Note: every value here is a machine-learned estimate of the named method's result; none was calculated or measured. Some random noise has been added.

For a vacancy of Sr next to interstitial Zr in tetragonal SrTiO3 (I4/mcm), we find the ML-estimated HSE E_bind (neutral pair from neutral constituents, isolated defects minus complex) to be 8.56 eV.
ML-estimated r²SCAN | Sn(100) in contact with B-terminated ScB2(0001) (aluminium diboride structure) across an interface containing C at a coverage of 1/3 ML (remark: not checked against measurements) | work of separation | 1.1 J m-2
ML-estimated r²SCAN interface segregation energy (lowest-energy interface site minus semiconductor bulk site) for one Sc atom in an interstitial position at the plane of contact between LaIr5 (relaxed from COD 1523280) and Si(111) (remark: an idealized interface): -2.0 eV.
The ML-estimated HSE binding energy E_b for neutral pair from neutral constituents (positive = bound) for Al_i–P_O in sinoite (disilicon dinitride oxide) is about 4.85 eV.
In this work, the pairing energy (isolated neutral defects minus neutral pair, positive if bound) for the 1NN complex of an extra H atom on the monolayer with one Al atom adsorbed on the sheet in ML WS2 at the ML-estimated HSE level is 2.1 eV.
Within ML-estimated HSE, the E_bind (positive means attraction) for neutral pair from neutral constituents for Cr_{Hf}-H_{O} in HfO₂ (Pca2₁) comes to 0.80 eV.
